Estimates for ideal, clean interfaces

P63/mmc Hf2S(0001) on P4/mmm Ba2Nb5O9(001) / ML-predicted r2SCAN+rVV10 / W_sep: 2.83 J/m²
indium(101) on a Co-ended cobalt monosilicide (111) (FeSi type) substrate / ML-predicted r2SCAN+rVV10 (remark: this method has passed no lab check, and failed one on pairs that react) / W_sep: 2 J/m²
copper(001) on an indium oxide (110) (bixbyite structure) substrate / ML-predicted r2SCAN+rVV10 (remark: this method failed a lab check: a work of adhesion's change between two substrates) / W_sep: 1.72 J/m²
iridium(001) on a TaN-ended tantalum nitride (0001) (ε-TaN structure) substrate / ML-predicted r2SCAN+rVV10 (remark: this method has passed no lab check, and failed one on pairs that react) / W_sep: 3.21 J/m²
orthorhombic vanadium monoboride (001) on top of orthorhombic germanium difluoride (100) / ML-predicted r2SCAN+rVV10 (remark: this method failed a lab check: work of separation) / W_sep: 1.8 J/m²
rock-salt lithium iodide (100) on top of orthorhombic scandium(III) telluride (001) / ML-predicted r2SCAN+rVV10 / W_sep: 0.29 J/m²
C15 ScNi2(111) on top of hexagonal hafnium(0001) / ML-predicted r2SCAN+rVV10 / W_sep: 4.6 J/m²
Pm-3n Nb3Pt(111) on Cmcm CaSO4(100) / ML-predicted r2SCAN+rVV10 (remark: this method failed a lab check: work of separation) / W_sep: 1.01 J/m²
hexagonal tungsten carbide (10-10) on top of orthorhombic calcium chloride (110) / ML-predicted r2SCAN+rVV10 (remark: this method failed a lab check: work of separation) / W_sep: 0.28 J/m²
Pm-3m SrMg(100) on Fd-3m MgSc2S4(110) / ML-predicted r2SCAN+rVV10 (remark: this method failed a lab check: work of separation) / W_sep: 1.35 J/m²
tetragonal silver gallium sulfide (101) on top of rhombohedral strontium cyanamide (01-12) / ML-predicted r2SCAN+rVV10 / W_sep: 0.66 J/m²
zinc-blende zinc telluride (110) on top of tetragonal hafnium oxide (100) / ML-predicted r2SCAN+rVV10 / W_sep: 0.63 J/m²
ilmenite-type calcium stannate (10-14) on top of tetragonal Ga2AsP(112) [zincblende (110)] / ML-predicted r2SCAN+rVV10 / W_sep: 1.39 J/m²
cubic HoTl(110) on top of rhombohedral LaCuO3(10-14) / ML-predicted r2SCAN+rVV10 / W_sep: 4.46 J/m²
CrB-type tantalum monoboride (001) on top of cubic scandium dodecaboride (111) / ML-predicted r2SCAN+rVV10 / W_sep: 5.4 J/m²
orthorhombic titanium monosilicide (110) on top of bcc lithium(110) / ML-predicted r2SCAN+rVV10 / W_sep: 1.87 J/m²